K6Ba4Ni6O15 (No. 14), T/K = 300 by ML-DFT (r2SCAN) → κ_lat without phonon-isotope scattering 0.98 W/m·K
Cs2VI2Br4 (No. 139) by ML-r2SCAN+U+rVV10 → hole effective mass mh* 1.37 m₀
ZrU3Bi2C2 (No. 160), (0001)-oriented surface by an ML model of the study of adsorption in HSE06 (starting from r2SCAN's structures) → OH adsorption energy (HSE06) -1.79 eV
WMoSe3S (No. 156), neutral vacant S site, S-rich by ML-DFT (r2SCAN) → E_f 3.58 eV